Estimated by a model fitted to DFT

| Formula | Method | Remark | Result |
|---|---|---|---|
| I41/amd Sn(110) on Cmcm BaPd(010) | ML-r²SCAN+rVV10 | - | ideal work of separation (W_sep) 1.14 J m-2 |
| iron platinum (101) [P4/mmm]/zirconium dodecaboride (111) [Fm-3m] | ML-r²SCAN+rVV10 | - | ideal work of separation (W_sep) 4.69 J m-2 |
| zinc pyrovanadate (110) [C2/m]/K2HgO2 (110) [I4/mmm] | ML-r²SCAN+rVV10 | - | ideal work of separation (W_sep) 0.7 J m-2 |
| Cr3C (010) [Pnma]/tungsten diboride (0001) [P6_3/mmc] | ML-r²SCAN+rVV10 | - | ideal work of separation (W_sep) 6.74 J m-2 |
| P42/mnm GeO2(100) on P63/mmc InGaO3(0001) | ML-r²SCAN+rVV10 | - | ideal work of separation (W_sep) 0.35 J m-2 |
| TiIr3 (100) [Pm-3m]/Ti6Ge5 (010) [Ibam] | ML-r²SCAN+rVV10 | - | ideal work of separation (W_sep) 4.67 J m-2 |
| Fe3Al2Si4 (010) [Cmcm]/thorium mononitride (110) [Fm-3m] | ML-r²SCAN+rVV10 | - | ideal work of separation (W_sep) 2.77 J m-2 |
| aluminum nitride (0001)B [P6_3mc]/RbSmO2 (0001) [R-3m] | ML-r²SCAN+rVV10 | - | ideal work of separation (W_sep) 0.82 J m-2 |
| P-3m1 ZrTe2(0001) on Pm-3n V3Sb(111) | ML-r²SCAN+rVV10 | - | ideal work of separation (W_sep) 1.99 J m-2 |
| I4/mcm Hf2Si(101) on Fm-3m CaSe(100) | ML-r²SCAN+rVV10 | this method failed a lab check: work of separation | ideal work of separation (W_sep) 1.23 J m-2 |
| copper (111)/Mo-terminated trimolybdenum silicide (001) (A15 structure) interface | ML-r²SCAN+rVV10 | this method has passed no lab check, and failed one on pairs that react | separation work 3.07 J m-2 |
| R3m Sb2TeSe2(0001) on Fm-3m MgO(100) | ML-r²SCAN+rVV10 | - | ideal work of separation (W_sep) 0.32 J m-2 |
| rhodium (111) [Fm-3m]/hafnium diboride (11-20) [P6/mmm] | ML-r²SCAN+rVV10 | - | ideal work of separation (W_sep) 5.3 J m-2 |
| P63/mmc C(0001) on P63/mmc Co(10-10) | ML-r²SCAN+rVV10 | - | ideal work of separation (W_sep) 0.45 J m-2 |
| barium (110)/lanthanum phosphate (001) (monazite structure) interface | ML-r²SCAN+rVV10 | this method failed a lab check: a work of adhesion's change between two substrates | separation work 0.84 J m-2 |
| Cmcm NbB(010) on P63mc BeO(10-10) | ML-r²SCAN+rVV10 | this method failed a lab check: work of separation | ideal work of separation (W_sep) 1.46 J m-2 |
| Pm (0001) [P6_3/mmc]/iridium oxide (110) [P4_2/mnm] | ML-r²SCAN+rVV10 | - | ideal work of separation (W_sep) 5.01 J m-2 |
| Ni3Ge (111) [Pm-3m]/indium fluoride (01-12) [R-3c] | ML-r²SCAN+rVV10 | this method failed a lab check: work of separation | ideal work of separation (W_sep) 0.73 J m-2 |
| Co2FeAl (100) [Fm-3m]/zinc sulfide (100) [F-43m] | ML-r²SCAN+rVV10 | this method failed a lab check: work of separation | ideal work of separation (W_sep) 2.29 J m-2 |
| gallium (010)/niobium monoboride (111) (CrB structure) interface | ML-r²SCAN+rVV10 | this method has passed no lab check, and failed one on pairs that react | separation work 2.92 J m-2 |
| titanium aluminide (101)/molybdenum monoboride (110) (α-MoB structure) interface | ML-r²SCAN+rVV10 | this method has passed no lab check, and failed one on pairs that react | separation work 3.72 J m-2 |
| palladium diarsenide (111) [Pa-3]/Mg4Nb2O9 (0001) [P-3c1] | ML-r²SCAN+rVV10 | this method failed a lab check: work of separation | ideal work of separation (W_sep) 0.91 J m-2 |
| Fm-3m La(110) on P63/mmc Ru(10-11) | ML-r²SCAN+rVV10 | - | ideal work of separation (W_sep) 3.71 J m-2 |
| indium bismuthide (001) [P4/nmm]/niobium arsenide (001) [I4_1md] | ML-r²SCAN+rVV10 | - | ideal work of separation (W_sep) 1.96 J m-2 |